ML-r2SCAN+rVV10 with HSE06 band edges predicts that Re(0001) bonded to rutile-type SnO2(110) has an electron barrier of -0.14 eV.
ML-r²SCAN predicts that Sc4AuCu3 [P4/mmm] has a shear modulus of 44.1 GPa.
ML-r²SCAN predicts that Al5SbSr [P4/mmm] has a predicted band gap of 0.00 eV.
ML-r2SCAN with HSE06 band edges predicts that Si_Ga in GaN (gallium nitride) [P63mc] (remark: further charges may be stable) has a transition level above valence band (+1/0) of 3.18 eV.
ML-r²SCAN predicts that a single tantalum impurity atom in Ir (iridium) [Fm-3m] has a heat of solution from its element of -2.35 eV.
ML-r²SCAN gives a-Sr61B39 (remark: a learned potential made the glass) a density of 3.05 g/cm³.
ML-r²SCAN gives the (111) surface plane of CuOScSe [P4/nmm] (from the bulk band edges) an ionization potential of 4.56 eV.
ML-r²SCAN predicts that Mg2Pd3Si [Cmmm] has a shear modulus of 37.5 GPa.
ML-r2SCAN+rVV10 gives the orthorhombic Ta3N5(110)/tetragonal AlInAs2(001) [zincblende (100)] interface (remark: this method failed a lab check) a work of separation of 0.93 J/m².
ML-r2SCAN+rVV10 gives the (100) surface of Ta2H4Br3Cl [I4/m] an ionization potential of 5.20 eV.
an ML model of an optimally tuned hybrid with spin-orbit coupling predicts that AuCo2Na3O24S6 [P21/c] has a predicted band gap of 4.20 eV.
ML-r²SCAN predicts that Ba15CaTe8O40 [P21/c] (at 300 K) has an isotopically pure lattice thermal conductivity of 0.97 W/(m K).
ML-r²SCAN gives CaCu8Zn4 [I4/mmm] a plasma frequency of 6.26 eV.
ML-r2SCAN+rVV10 predicts that C14H12FNO2 [Pc] has a hole mass of 9.3 m_e.
ML-r2SCAN+rVV10 with HSE06 band edges gives orthorhombic CdP2(100) with a rhombohedral BiFeO3(11-20) overlayer a valence offset (film less substrate) of -1.58 eV.
ML-r2SCAN with hybrid band edges gives amorphous In0.8Hf0.2O1.6 on InGaP2 (remark: a learned potential made the glass; this method failed a lab check) an electron barrier of -0.78 eV.